Neural-network predictions for real and hypothetical materials

With ML-r2SCAN with HSE06 band edges, we obtain for Cr on Ge(110) (remark: this method failed a lab check) an electron barrier of 0.46 eV.
Calculations on Mo<sub>6</sub>SnFe<sub>13</sub>Al<sub>4</sub> in R-3m, #166 with ML-DFT-r2SCAN yield a shear modulus of 86 GPa.
Calculations on PdRhMgSi<sub>2</sub> in I-4m2, #119 with ML-DFT-r2SCAN yield a plasma frequency of 4.78 eV.
With ML-r2SCAN with HSE06's shift, we obtain for a-Si<sub>0.43</sub>Zr<sub>0.42</sub>B<sub>0.15</sub>O<sub>x</sub> (remark: a learned potential made the glass; this method failed a lab check) an estimated Tauc gap of 5.61 eV.
With ML-r2SCAN+rVV10, we obtain for amorphous aluminum-germanium-tellurium (20 at.% Al, 20 at.% Ge and 60 at.% Te) (remark: a learned potential made the glass) a formation energy of -0.15 eV/atom.
Calculations on the a-SiO<sub>2</sub>/a-HfO<sub>2</sub> interface with Rb–Tl oxide interlayer (cation ratio 75:25) with ML-DFT-r2SCAN (remark: a learned potential made the glass; this method failed a lab check; the HfO2 is largely crystalline) yield a threshold shift of -1.891 V.
Calculations on Lu<sub>4</sub>Ag<sub>4</sub>Na<sub>2</sub>O<sub>9</sub> in C2/m, #12 with ML-DFT-HSE06 yield an estimated band gap of 3.53 eV.
With ML-r2SCAN+U, we obtain for Tl3Mg2NiF9 in P-3m1 a shear modulus of 39.3 GPa.
With ML-r2SCAN on a learned potential's paths, we obtain for In interstitial migration in InRhHfMg in P4mm, #99 (path: the easiest) a migration barrier of 0.23 eV.
With ML-DFT-r2SCAN, we obtain for amorphous As18In21Ge25Te36 (remark: a learned potential made the glass) a static dielectric constant of 26.9.
With ML-r2SCAN+rVV10, we obtain for a-Zn<sub>0.75</sub>La<sub>0.17</sub>Sn<sub>0.08</sub>O<sub>x</sub> (remark: a learned potential made the glass) a Young's modulus of 90 GPa.
Calculations on a-Sn–Te–Se (18 at.% Sn, 11 at.% Te and 71 at.% Se) with ML-DFT-r2SCAN (remark: a learned potential made the glass) yield a static dielectric constant of 13.3.
Calculations on Sb<sub>2</sub>OTe<sub>2</sub> in C2/m, #12 with ML-DFT-HSE06 yield an estimated band gap of 0.68 eV.
Calculations on face-centered cubic Rh(110) on orthorhombic GeAsSe(001), fit 2 with ML-r2SCAN+rVV10 (remark: this method failed a lab check) yield a work of separation of 2.30 J/m².
With ML-r2SCAN+rVV10, we obtain for a-In–Ga–Ge–Te (25 at.% In, 13 at.% Ga, 50 at.% Ge and 12 at.% Te) (remark: a learned potential made the glass) a formation energy of 0.02 eV/atom.
With ML-DFT-HSE06, we obtain for TaVZnAsO7 in Pm an estimated band gap of 2.60 eV.